Estimates for ideal, clean interfaces

With ML-predicted r2SCAN+rVV10, we obtain for a BaNb7O9(001)/CdTe(100) stack (remark: this method failed a lab check: work of separation) a separation work of 0.8 J/m2.
Calculations on a TaN(10-10) (P-62m)/SrPd5(10-10) stack with ML-predicted r2SCAN+rVV10 yield a separation work of 4.3 J/m2.
With ML-predicted r2SCAN+rVV10, we obtain for F-43m SiC(100) on F-43m TiPtGe(100) a separation work of 4.6 J/m2.
With ML-predicted r2SCAN+rVV10, we obtain for a Cu3Al(100)/ZrNi3(0001) stack a separation work of 4.1 J/m2.
Calculations on a Co3O4(100)/SrBi2Ta2O9(100) stack with ML-predicted r2SCAN+rVV10 yield a separation work of 2.2 J/m2.
Calculations on Pm-3m HfRu(111) on Fm-3m HfO2(111) with ML-predicted r2SCAN+rVV10 (remark: this method failed a lab check: work of separation) yield a separation work of 1.9 J/m2.
Calculations on a RbLuSe2(0001)/Sr2NI(0001) stack with ML-predicted r2SCAN+rVV10 yield a separation work of 0.2 J/m2.
Calculations on a V3S(110)/AuZn(111) stack with ML-predicted r2SCAN+rVV10 yield a separation work of 2.3 J/m2.
Calculations on a VH2(110)/tetragonal GeO2(110) stack with ML-predicted r2SCAN+rVV10 (remark: this method failed a lab check: work of separation) yield a separation work of 1.9 J/m2.
Calculations on an YSe(100)/NdSb(100) stack with ML-predicted r2SCAN+rVV10 yield a separation work of 0.7 J/m2.
With ML-predicted r2SCAN+rVV10, we obtain for a CuAlS2(110)/AlNbO4(110) stack a separation work of 1.1 J/m2.
With ML-predicted r2SCAN+rVV10, we obtain for a NiB(111)/Cu2CdSiS4(010) stack (remark: this method failed a lab check: work of separation) a separation work of 1 J/m2.